# Approximate values from a learned model for known or invented materials (not simulated directly)

orthorhombic barium copper titanium oxide (Ba2CuTiO5) (Ima2) | ML-r²SCAN+U | modulus of elasticity in shear: 53 GPa
orthorhombic lead cesium bromide (PbCs2Br4) (Cmmm) | ML-r²SCAN+rVV10 | modulus of elasticity in shear: 5.4 GPa
orthorhombic Na5WSbO8 (Pnc2) | ML-r²SCAN+rVV10 | modulus of elasticity in shear: 37.1 GPa
InHfPSe6 (P21/c) | ML-r²SCAN+rVV10 | modulus of elasticity in shear: 11.3 GPa